Surrogate-model predictions

We ran surrogate HSE06 on the 1NN complex of In at a site normally held by Si with La occupying one Si site in silicon and found that its E_B (neutral) is 1.57 eV.
We ran estimated HSE06 on the Mn_i defect directly beside S on the F sublattice in CaF2 (Fm-3m) and found that its binding energy of the +4 complex is -0.13 eV.
When migration of interstitial gold in Ge (Fd-3m) (diamond-cubic, charge +1) is calculated with ML-estimated r2SCAN, the long-range migration barrier is 0.2 eV.
We ran ML-HSE06 on the nearest-neighbour configuration of Li at an interstitial site and Cl at a site normally held by O in α-Al2O3 (R-3c) and found that its reaction energy gain for Cl_O(+1) + Li_i(-1) → Cl_O–Li_i(0) is 1.34 eV.
When the V_Ga defect with Si on the Ga sublattice as its nearest neighbour in wurtzite GaN is calculated with ML-estimated HSE06, the pair binding energy for a Fermi level at mid-gap is 1 eV.
When Fe on Hf's site next to Ti on Hf's site in monoclinic HfO2 is calculated with ML-predicted HSE06, the neutral complex dissociation energy is 0.11 eV.
When an As_Si substitution paired with interstitial K in alpha-quartz SiO2 is calculated with ML-HSE06 (remark: shallow levels aren't counted), the transition level above valence band (+2/+1) is 2.9 eV.
When an oxygen interstitial beside rhenium substituting for gallium in β-Ga2O3 is calculated with estimated HSE06 (remark: shallow levels aren't counted), the +1/0 level relative to the VBM is 2.76 eV.
When migration of interstitial Br in GeO2 (P42/mnm) (rutile, charge +3) is calculated with estimated r2SCAN, the diffusion barrier is 1.63 eV.
We ran estimated HSE06 on Mn substituting for Al next to the Al vacancy in wurtzite AlN (remark: shallow levels aren't counted) and found that its E(+2/+1) − E_VBM is 0.55 eV.
When potassium migration by the interstitial mechanism in SnO2 (P42/mnm) (rutile, charge +1) is calculated with surrogate r2SCAN, the migration energy is 0.35 eV.
When S migration by the vacancy mechanism in SiC (P63mc) (4H, on Si's site, paired with a vacancy of Si, charge -1) is calculated with ML-predicted r2SCAN, the migration barrier is 4.87 eV.
When a complex of the Cd_Si substitutional defect and P on the N sublattice at nearest-neighbour separation in orthorhombic Si2N2O is calculated with ML-HSE06, the binding energy for Cd_Si(+1) + P_N(+1) → Cd_Si–P_N(+2) is 3.89 eV.
When Y substituting for Ga adjacent to the Li-on-Ga substitution in zinc-blende GaAs is calculated with ML-HSE06 (remark: shallow levels aren't counted), the ε(0/-1) above the valence band maximum is 0.17 eV.
We ran ML-predicted HSE06 on the nearest-neighbour configuration of Ge occupying one Mo site and substitutional Na on the Mo site in molybdenite (MoS2) (P63/mmc) and found that its fixed-charge binding energy (q = 0) is 0.86 eV.
When Sn_i [+2] in rhombohedral YOF is calculated with ML-predicted r2SCAN, the migration enthalpy is 1.84 eV.
When iodine hopping via vacancies in Si3N4 (P63/m) (β-phase, on N's site, paired with a vacancy of N, charge -1) is calculated with ML-r2SCAN, the migration energy is 5.09 eV.
When a Li atom occupying an In site next to Te in place of one P atom in zinc-blende InP is calculated with estimated HSE06 (remark: shallow levels aren't counted), the (0/-1) level measured from the valence band maximum is 0.12 eV.
When the V_Zr defect as a nearest neighbour of Y at a site normally held by Hf in HfZrO4 (Pc) (an ordered alloy) is calculated with surrogate HSE06 (remark: shallow levels aren't counted), the 0/-1 thermodynamic level (from VBM) is 1.04 eV.
When the nearest-neighbour configuration of Lu on the Zr sublattice and Cu at a site normally held by Zr in monoclinic ZrO2 is calculated with ML-predicted HSE06 (remark: shallow levels aren't counted), the thermodynamic -3/-4 level above the valence band is 3.28 eV.
We ran estimated HSE06 on interstitial hydrogen beside iron at a tungsten site in 2H-WSe2 and found that its binding energy of the neutral pair is 0.21 eV.
We ran ML-HSE06 on Se on C's site next to Y on C's site in C (Fd-3m) and found that its binding energy (attraction positive) for Se_C(+2) + Y_C(0) → Se_C–Y_C(+2) is 2 eV.
We ran estimated HSE06 on Lu replacing a Sn atom beside Ga substituting for O in litharge-type SnO (remark: shallow levels aren't counted) and found that its position of the +2/0 level above the VBM is 0.58 eV.
When the 1NN complex of one B atom in place of a host Si atom with the Lu-on-Si substitution in HfSiO4 (I41/amd) is calculated with ML-predicted HSE06 (remark: shallow levels aren't counted), the transition level for +1/0 relative to the VBM is 0.69 eV.